ML-r2SCAN predicts that HfRhPtZn in I-4m2, no. 119 (remark: probably metallic, and in good metals electrons carry most of the heat) has a minimum phonon thermal conductivity of 0.831 W m-1 K-1.

ML-r2SCAN+rVV10 gives Cs2BaTh3TiGe3Se14 in Iba2, no. 45 a minimum phonon thermal conductivity of 0.374 W m-1 K-1.

ML-r2SCAN predicts that Nb7Al7BC6 in Fm-3m (remark: probably metallic, and in good metals electrons carry most of the heat) has a minimum phonon thermal conductivity of 1.83 W m-1 K-1.

ML-r2SCAN gives ZrPtAg in Cmcm, no. 63 (remark: probably metallic, and in good metals electrons carry most of the heat) a minimum phonon thermal conductivity of 0.704 W m-1 K-1.

ML-r2SCAN+rVV10 predicts that Y8AuTe3S3 in R-3m, no. 166 (remark: probably metallic, and in good metals electrons carry most of the heat) has a minimum phonon thermal conductivity of 0.618 W m-1 K-1.

ML-r2SCAN gives PbCuIn in Pm, no. 6 (remark: probably metallic, and in good metals electrons carry most of the heat) a minimum phonon thermal conductivity of 0.413 W m-1 K-1.

ML-r2SCAN predicts that IrCu2Zn8 in I4/m, no. 87 (remark: probably metallic, and in good metals electrons carry most of the heat) has a minimum phonon thermal conductivity of 0.84 W m-1 K-1.

ML-r2SCAN+rVV10 predicts that Ni2CuAs in P-4m2, no. 115 (remark: probably metallic, and in good metals electrons carry most of the heat) has a minimum phonon thermal conductivity of 0.94 W m-1 K-1.

ML-r2SCAN predicts that Ge3Ir3Zn2Pt in P-62m, no. 189 (remark: probably metallic, and in good metals electrons carry most of the heat) has a minimum phonon thermal conductivity of 0.806 W m-1 K-1.

ML-r2SCAN predicts that La2YGa3O9 in P-1, no. 2 has a minimum phonon thermal conductivity of 1.15 W m-1 K-1.

ML-r2SCAN predicts that VFeRuAl in F-43m, no. 216 has a minimum phonon thermal conductivity of 1.69 W m-1 K-1.

ML-r2SCAN gives Sr7Zn14In3IrPt14 in R3, no. 146 (remark: probably metallic, and in good metals electrons carry most of the heat) a minimum phonon thermal conductivity of 0.546 W m-1 K-1.

ML-r2SCAN predicts that SrIr in Pm-3m (remark: probably metallic, and in good metals electrons carry most of the heat) has a minimum phonon thermal conductivity of 0.459 W m-1 K-1.

ML-r2SCAN predicts that Y4In2Zn in I4/mmm, no. 139 (remark: probably metallic, and in good metals electrons carry most of the heat) has a minimum phonon thermal conductivity of 0.546 W m-1 K-1.

ML-r2SCAN predicts that Zr2La2Zn3 in C2/m, no. 12 (remark: probably metallic, and in good metals electrons carry most of the heat) has a minimum phonon thermal conductivity of 0.534 W m-1 K-1.

ML-r2SCAN predicts that Hf4GeN3 in P63/mmc, no. 194 (remark: probably metallic, and in good metals electrons carry most of the heat) has a minimum phonon thermal conductivity of 1.13 W m-1 K-1.

ML-r2SCAN predicts that Ti2S3 in R-3 (remark: probably metallic, and in good metals electrons carry most of the heat) has a minimum phonon thermal conductivity of 1.22 W m-1 K-1.

ML-r2SCAN predicts that Mg3NiPd2Sb3 in P-62m (remark: probably metallic, and in good metals electrons carry most of the heat) has a minimum phonon thermal conductivity of 0.672 W m-1 K-1.

ML-r2SCAN gives Zr4WSc in P4/mmm, no. 123 (remark: probably metallic, and in good metals electrons carry most of the heat) a minimum phonon thermal conductivity of 0.614 W m-1 K-1.

ML-r2SCAN predicts that Ti4Fe2Pt5 in P2/m, no. 10 (remark: probably metallic, and in good metals electrons carry most of the heat) has a minimum phonon thermal conductivity of 0.89 W m-1 K-1.

ML-r2SCAN predicts that Sr4ON2 in Fd-3m, no. 227 has a minimum phonon thermal conductivity of 0.700 W m-1 K-1.

ML-r2SCAN+U predicts that AlSb3(PO4)6 in R3, no. 146 has a minimum phonon thermal conductivity of 1.45 W m-1 K-1.

ML-r2SCAN+rVV10 gives Ga2BiP in R3m (remark: probably metallic, and in good metals electrons carry most of the heat) a minimum phonon thermal conductivity of 0.570 W m-1 K-1.

ML-r2SCAN gives Y3Co2Ge7 in Cmmm, no. 65 (remark: probably metallic, and in good metals electrons carry most of the heat) a minimum phonon thermal conductivity of 0.86 W m-1 K-1.

ML-r2SCAN gives YMgAl11Te19 in P21/c a minimum phonon thermal conductivity of 0.359 W m-1 K-1.

ML-r2SCAN predicts that Li4Sc6Cu2O17 in P312 has a minimum phonon thermal conductivity of 1.75 W m-1 K-1.

ML-r2SCAN gives Ti5ZnIr4 in P4/mmm (remark: probably metallic, and in good metals electrons carry most of the heat) a minimum phonon thermal conductivity of 0.91 W m-1 K-1.

ML-r2SCAN gives KRh4O8 in I4/m, no. 87 (remark: probably metallic, and in good metals electrons carry most of the heat) a minimum phonon thermal conductivity of 1.08 W m-1 K-1.

ML-r2SCAN predicts that TiAlSc in Cmcm, no. 63 (remark: probably metallic, and in good metals electrons carry most of the heat) has a minimum phonon thermal conductivity of 1.16 W m-1 K-1.

ML-r2SCAN predicts that SrMg3Ag in P21/m, no. 11 (remark: probably metallic, and in good metals electrons carry most of the heat) has a minimum phonon thermal conductivity of 0.509 W m-1 K-1.

ML-r2SCAN gives Mo3Hf in Pmm2, no. 25 (remark: probably metallic, and in good metals electrons carry most of the heat) a minimum phonon thermal conductivity of 0.93 W m-1 K-1.

ML-r2SCAN gives YNi2Ga5 in Immm, no. 71 (remark: probably metallic, and in good metals electrons carry most of the heat) a minimum phonon thermal conductivity of 0.91 W m-1 K-1.